Approximate values: calculated results with some random noise added.

Next is the Sn_Zn-Mg_Zn associate in wurtzite zinc oxide (P63mc, no. 186) (remark: at or just beyond a band edge in HSE06), where approximate PBE0 puts the charge-state transition level (+/0) referenced to the VBM at about 3.4 eV.
According to approximate r2SCAN, the migration barrier along [0 1 0] for interstitial Ar diffusion in orthorhombic yttrium fluoride (Pnma, no. 62, q = 0) (remark: In r2SCAN another form that isn't compact lies up to 0.2 eV below the one that the barrier counts from) equals about 0.4 eV.
Checked the approximate HSE06 complex binding energy (neutral pair from neutral constituents, positive means attraction) for the H_i-Al_Ge associate in diamond-cubic germanium and got about 1.31 eV.
The value we adopt for the approximate HSE06 metastable charge-state transition level (0/−) under the CBM of the Ga_Al-Ga_Al associate in sapphire (alumina) is about 0.2 eV.
For reference, the approximate r2SCAN upper limit of the migration energy for three-dimensional diffusion for interstitial Br diffusion in monoclinic hafnium oxide (P21/c, no. 14, q = +1) is 2.4 eV.
The dopant energy on the Ga sublattice deep inside GaN, relative to the primary interface site that approximate HSE06 assigns to substitutional Fe on the Ga or In site at the In0.25Ga0.75N/GaN(0001) heterointerface (2.85 × 10¹⁴ atoms per square centimeter) (remark: a nearly equal site gives another shift) is 0.12 eV.
[approximate r2SCAN+rVV10] The ideal work of separation for tetragonal ZrS(001) deposited on cubic InSb(110) (remark: this method failed a lab check: work of separation) is about 0.7 J/m2.
If approximate r2SCAN is used for interstitial B diffusion in 3C-silicon carbide (F-43m, no. 216, q = +3), the resulting migration barrier in all three dimensions is 2.96 eV.
The complex binding energy ((Al_Mg–H_i)^{×} formed from Al_Mg^{•} + H_i′, positive means attraction) obtained with approximate HSE06 for the H_i-Al_Mg associate in periclase (magnesium oxide) is about 0.61 eV.
Q: What is the approximate r2SCAN+rVV10 with HSE06 band edges conduction band offset of Bi2GeTe4 with respect to InP for R-3m Bi2GeTe4(0001) on F-43m InP(111)B? A: -1.71 eV.
With the approximate r2SCAN (VASP, on a learned potential's structure, mesh ang: 32) functional, the ΔE_seg per defect for Rh Σ11(113) GB + H_i (site 1, 2× supercell) works out to -0.16 eV.
Our approximate HSE06 estimate of the charge-state transition level (+/0) referenced to the VBM for B on C's site next to B on Si's site in 3C-SiC (F-43m) is 0.08 eV.
Result for the V_O-Na_Mg associate in rock-salt magnesium oxide, approximate r2SCAN level, charge-state transition level (0/−) referenced to the VBM: about 4.2 eV.
In this work, the Eb (solute–vacancy, positive = attractive) for vanadium migration by the vacancy mechanism in Rh (Fm-3m, fcc, on Rh's site, paired with a vacancy of Rh) at the approximate r2SCAN level is about -0.09 eV.
In the case of the Al-doped a-Ti0.50(Si,Ge)0.50/Si0.5Ge0.5 contact (sample 10, dopant on Ge site 2 in plane 1, next to 3 Ti, 2 Ge and 1 Si), the dopant segregation energy referenced to the bulk from approximate r2SCAN (Ansatz, unrelaxed, k points: 2) is -0.32 eV.
For Sb for Si in plane 5 (site 1, with 1 Ge and 3 Si as neighbours) at a contact of amorphous Ti0.33(Si,Ge)0.67 on Si0.5Ge0.5, sample 4, the electron SBH shift at the approximate r2SCAN (VASP, relaxed) level of theory is -0.8 eV.
